# Surrogate-model predictions (not calculations)

According to ML-r2SCAN, TiMg3Se5 in C2/c, no. 15 has an E_f of -1.38 eV atom⁻¹.

According to ML-HSEsol, Ba16Ti7SnTe32 in Cm has an E_f of -1.48 eV atom⁻¹.